Output of a DFT surrogate for possibly hypothetical materials (not simulated directly).

When ordered Y2Ge0.5Si0.5C (P-6m2) is calculated with ML-r2SCAN, the plasma energy is 4.18 eV.